Neural-network predictions for possibly hypothetical materials:

SrTaO2N (strontium tantalum oxynitride) [I4/mcm] by ML-r2SCAN meta-GGA -> vibrational free energy F_vib at T = 200 K 44.6 meV per atom
Gd3BaInS7 [P6_3] by ML-r2SCAN meta-GGA -> vibrational free energy F_vib at T = 200 K 6.7 meV per atom
NaGdCl4 [I41/a] by ML-r2SCAN meta-GGA -> vibrational free energy F_vib at T = 200 K -0.4 meV per atom
Ba2CoGe2O7 [P-1] by ML-r²SCAN+U -> vibrational free energy F_vib at T = 200 K 45.2 meV per atom
HfRu2 [P6_3/mmc] by ML-r2SCAN meta-GGA -> vibrational free energy F_vib at T = 200 K 0.5 meV per atom
antifluorite dimagnesium carbide by ML-r2SCAN meta-GGA -> vibrational free energy F_vib at T = 200 K 57.7 meV per atom
Ce3HoCu4O10 [Fm-3] by ML-r2SCAN meta-GGA -> vibrational free energy F_vib at T = 200 K 35.0 meV per atom
K6OBr4 [R-3c] by ML-r²SCAN+rVV10 -> vibrational free energy F_vib at T = 200 K -16.0 meV per atom